Within ML-r2SCAN+rVV10 with HSE06 band edges, a Mg-on-In substitution in In2Ba4Te2Se5 [P4/mbm, #127] (remark: further charges may be stable) is found to have a transition level above valence band (0/-1) of 0.37 eV.
Within ML-DFT (r2SCAN), RuLa3Ba [Pmmm, #47] is found to have an energy of formation of -0.13 eV per atom.
The (321) surface plane of Na2Ge [I4/mcm, #140] was studied in ML-DFT (r2SCAN), where its surface energy equals 0.35 J/m².
The (31-1) surface plane of Al2Te3 [C2/m, #12] was studied in an ML model of the study of adsorption in HSE06 (starting from r2SCAN+rVV10's structures), where its adsorption energy of CO by HSE06 equals -0.42 eV.
Within ML-r2SCAN+rVV10, Pt(001) on MoSi2(101) (molybdenum disilicide structure) (remark: this method failed a lab check) is found to have a work of separation of 4.84 J/m².
cubic NiSi2(110) covered by tetragonal TiGa3(112) was studied in ML-r2SCAN+rVV10 (remark: this method failed a lab check), where its work of separation equals 2.39 J/m².
A Li-on-Ca substitution in ZnCa2N2 [I4/mmm, #139] was studied in ML-hybrid DFT (HSE06) (remark: further charges may be stable), where its transition level above valence band (0/-1) equals 0.06 eV.
Within ML-DFT (r2SCAN), a neutral Al vacancy in GdAl5CoSn2 [Cmcm] (Al-rich) is found to have a defect formation energy of 0.99 eV.
Within ML-DFT (r2SCAN), CaSrSn [F-43m] (temperature: 300) is found to have a mean lattice thermal conductivity with one isotope of each element at 300 K by the Boltzmann equation in r2SCAN of 4.1 W/(m K).
Within ML-DFT (r2SCAN), RhZn/Al2O3 (remark: a learned potential made the glass; this method failed a lab check) is found to have an effective work function of 4.12 eV.
Within ML-r2SCAN with HSE06 band edges, an In-on-O substitution in BaO2 [I4/mmm, #139] (remark: further charges may be stable) is found to have a transition level above valence band (+1/0) of 1.94 eV.
Within ML-r2SCAN+rVV10, amorphous Te-In-Ag (36 at.% In and 24 at.% Ag, balance Te) (remark: a learned potential made the glass) is found to have a density of 6.68 g/cm³.
Within ML-r2SCAN+rVV10, RbPrSiS4 [P21] is found to have a shear modulus of 14.9 GPa.
Within ML-hybrid DFT (HSE06), the (601) surface plane of ZnBaSiO4 [Cm, #8] (from the bulk band edges) is found to have an ionization potential of 7.39 eV.
A neutral Hf vacancy in Hf9Si3BTe2C2 [F222, #22] (Hf-rich growth conditions) was studied in ML-DFT (r2SCAN), where its defect formation energy equals 2.98 eV.
Within ML-DFT (r2SCAN), a neutral C vacancy in Y4B8C3N [P-1] (C-rich) is found to have a defect formation energy of 2.17 eV.
monolayer HfS2 on VN(100) was studied in ML-r2SCAN+rVV10, where its unrelaxed work of separation equals 0.75 J/m².
Within ML-r2SCAN+rVV10 with HSE06 band edges, cubic Bi12GeO20(100) contacted by monoclinic TaSb2(10-1) (remark: this method failed a lab check) is found to have an electron barrier of 1.04 eV.
Au2MgS2 [Pna21, #33] was studied in ML-r2SCAN+rVV10, where its hole mass equals 0.96 m_e.
cubic BaSnO3(100) covered by orthorhombic TiSi(110) was studied in ML-r2SCAN+rVV10 (remark: this method failed a lab check), where its work of separation equals 2.35 J/m².
Y2AuNi [P-3m1, #164] was studied in ML-DFT (LDA), where its estimated band gap equals 0.00 eV.
Within ML-DFT (r2SCAN), the (110) surface of Ho2Co2Sn3 [Cmmm] is found to have a surface energy of 1.13 J/m².
MgB4Ge2 [P42/mnm] was studied in ML-DFT (r2SCAN), where its shear modulus equals 68 GPa.
Within ML-r2SCAN+rVV10 with HSE06 band edges, orthorhombic SrSnO3(001) contacted by cubic TiC(100) (remark: this method failed a lab check) is found to have an electron barrier of 0.29 eV.